# Output of a DFT surrogate for real and hypothetical materials

* Y3SbP2 in Immm: ML-r2SCAN+rVV10 reflectance at a wavelength of 450 nm 35.9 %
* Ga8Pd4Y in I4/mmm: ML-r²SCAN mean sound velocity v_m 2.69 km s⁻¹
* MgCu2GeTe4 in I-42m, Al_Mg: ML-r2SCAN+rVV10 with HSE06 band edges (remark: further charges may be stable) (0/+) level's depth below the conduction band minimum 0.03 eV
* Ca4Hf3TaN8 in R-3m: ML-r²SCAN universal anisotropy index (5G_V/G_R + K_V/K_R − 6) 0.038
* SnZnTl2Cl6 in P1: ML-r2SCAN+rVV10 shifted to the HSE06 gap ideal PCE at 0.5 μm absorber thickness (direct transitions only) 0.1 %
* Sn4Fe2Ba2O13 in C2/m: ML-r2SCAN+U and HSE06 linear birefringence 0.095
* BiSn7Zn16Mn16 in P4mm: ML-r²SCAN D(E_F) 0.409 per eV per atom
* CuTa3S6 in P6322: ML-r²SCAN volume per atom 18.3 A^3/atom
* monoclinic TiO(20-1) deposited on cubic NbIr3(100): ML-r2SCAN+rVV10 contact potential across the interface -2.26 eV
* Al4GaPt3Ba2 in P-4m2: ML-r²SCAN N(E_F) with SOC 0.557 per eV per atom
* Mg2TiPt4Sn3 in P-4m2: ML-r²SCAN net magnetic moment μ 0.000 Bohr magnetons per atom
* Au3NaPd12 in P4/mmm: ML-r²SCAN reflectance at a wavelength of 650 nm 66.9 %